Estimated by a model fitted to DFT

surrogate DFT-HSE06 gives the iron–tantalum complex (Fe_i–Ta_Hf) in o-HfO2 (#29) (remark: shallow levels aren't counted) a transition level ε(5-/7-) measured from the VBM of 5.89 eV.
surrogate DFT-HSE06 predicts that the gallium–tin complex (Ga_i–Sn_Ga) in beta-Ga2O3 has a pairing energy for (Sn_Ga–Ga_i)⁴⁺ from Sn_Ga⁺ + Ga_i³⁺ (positive = bound) of -1.18 eV.
ML-predicted DFT-HSE06 predicts that the lithium–rhenium complex (Li_i–Re_Ga) in zinc-blende GaAs (#216) has a pairing energy for neutral defects (positive = bound) of 0.61 eV.
surrogate DFT-HSE06 predicts that the manganese–gallium complex (Mn_Al–Ga_Al) in wurtzite AlN (#186) (remark: shallow levels aren't counted) has a transition level ε(2+/+) measured from the VBM of 0.68 eV.
estimated DFT-HSE06 predicts that the potassium–chlorine complex (K_i–Cl_C) in 3C-SiC has a pairing energy for neutral defects (positive = bound) of 0.31 eV.
ML-estimated DFT-HSE06 predicts that the fluorine–silicon complex (F_i–Si_O) in monoclinic ZrO2 has a pairing energy for (Si_O–F_i)⁴⁺ from Si_O⁵⁺ + F_i⁻ (positive = bound) of 2.41 eV.
ML-predicted DFT-HSE06 predicts that the chromium–cadmium complex (Cr_i–Cd_Ga) in wurtzite GaN (remark: shallow levels aren't counted) has a transition level ε(2+/+) measured from the VBM of 1.14 eV.
ML-estimated DFT-HSE06 predicts that Ag on Ge's site next to interstitial Ge in zinc-blende SiGe (F-43m) (an ordered alloy) (remark: shallow levels aren't counted) has an acceptor ionization energy (0/-) of 0.84 eV.